Neural-network predictions for known or invented materials:

Task: estimate the ML-HSE06 hybrid DFT result for Sc2(GeN2)3 (01-12) (#167) (from the bulk band edges).
Answer: ionization potential (IP) 5.83 eV

Q: What does ML-r2SCAN+rVV10 with HSE06 band edges give for a Mg2V2O7 (001) (P-1)/BN (0001) (P6_3/mmc) heterostructure?
A: The VBO (Mg2V2O7 relative to BN) is -1.89 eV.

Q: What does ML-r2SCAN+rVV10 give for melt-quenched amorphous Ge19Sb18Se63 (remark: a learned potential made the glass)?
A: The density (d) is 4.62 g/cm^3.

Task: estimate the ML-r2SCAN meta-GGA result for K2LiTaSe4 (I-4).
Answer: effective mass of electrons 1.43 m0

Task: estimate the ML-r2SCAN+rVV10 result for BiMnIn2S6 (#11).
Answer: bulk modulus B 38.1 GPa

Task: estimate the ML-r2SCANh result for ordered Mg0.25Zn0.75Be2S3 (#9).
Answer: low-frequency dielectric constant 7.5

Task: estimate the ML-HSE06 hybrid DFT result for Ag7AlF12 (#2).
Answer: electronic dielectric constant 4.29

Q: What does ML-r2SCAN meta-GGA give for Gd(SH)S (P21/m)?
A: The predicted Eg is 2.48 eV.

Task: estimate the ML-r2SCAN, quasi-harmonic to first order result for NaMgP (#215).
Answer: αV/3 at 300 K (r2SCAN) 21.1 ×10⁻⁶ K⁻¹

Task: estimate the ML-r2SCAN+rVV10 result for Ba2GeBr6 (#14).
Answer: effective mass of electrons 1.18 m0

Q: What does ML-r2SCAN+U give for Cr3CuAuS3O17 (Pnma) (at 300 K)?
A: The isotopically pure lattice thermal conductivity is 2.27 W m⁻¹ K⁻¹.

Q: What does ML-r2SCAN with HSE06 band edges give for an oxygen-on-arsenic substitution (O(As)) in ordered GaAs0.5P0.5 (#160) (remark: further charges may be stable)?
A: The (0/−) CTL above the VBM is 1.05 eV.

Task: estimate the ML-r2SCAN+rVV10 with HSE06 band edges result for a BaGeF6 (10-10) (R-3m)/GaAs (110) (F-43m) heterostructure.
Answer: VBO (BaGeF6 relative to GaAs) -6.12 eV

Q: What does ML-r2SCAN+rVV10 with HSE06 band edges give for I41/amd YSi2(103) on Fd-3m Si(111) (remark: this method failed a lab check)?
A: The ΦBn is 0.55 eV.

Task: estimate the ML-r2SCAN meta-GGA result for Hg5O4Br2 (#160).
Answer: high-frequency dielectric constant ε∞ (r2SCAN) 6.62

Q: What does ML-r2SCAN+rVV10 give for 1L MoSi2N4 in contact with CuZn (110)?
A: The unrelaxed interfacial cleavage energy is 0.36 J/m².

Task: estimate the ML-r2SCAN+rVV10 with HSE06 band edges result for Ru (0001) in contact with HfSiO4 (101) (zircon type).
Answer: ΦBn 3.78 eV

Task: estimate the ML-r2SCAN with HSE06 band edges result for Al on Sb's site in RhSb2 (P21/c) (remark: further charges may be stable).
Answer: (0/−) CTL above the VBM 0.02 eV

Q: What does ML-HSE06 with spin–orbit coupling give for GaAs0.9375Sb0.0625/In0.3125Al0.6875As0.6875P0.3125 on GaAs(001) (remark: this method failed a lab check)?
A: The VBO (GaAs0.9375Sb0.0625 relative to In0.3125Al0.6875As0.6875P0.3125) is 0.53 eV.

Q: What does ML-DFT (PBEsol) give for Sc3AuGa2 (104) (#123)?
A: The workfunction is 3.90 eV.

Q: What does ML-r2SCAN with hybrid band edges give for a-SnO2 on a 1L MoTe2 substrate (remark: a learned potential made the glass; this method failed a lab check)?
A: The ΔEc (SnO2 minus MoTe2) is -1.70 eV.

Q: What does ML-r2SCAN+rVV10 with HSE06 band edges give for monolayer WSSe (Se side down) on HfTe2 (remark: this method failed a lab check)?
A: The ΦBn is 1.53 eV.

Task: estimate the ML-r2SCAN+rVV10 result for LaAlO3 (110) (Pm-3m) on HoAuSn (110) (F-43m) (remark: this method failed a lab check).
Answer: ideal work of separation (W_sep) 1.55 J/m²

Q: What does ML-r2SCAN+rVV10 with HSE06 band edges give for a Sr (10-11) (P6_3/mmc) contact to GaN (111)A (F-43m) (remark: this method failed a lab check)?
A: The ΦBn is 1.01 eV.